Estimates from a network trained on simulations for materials that may not exist (not first-principles results):

ML-r2SCAN+U run on Li4PbMnO6 in C2 finished: compression modulus = 99 GPa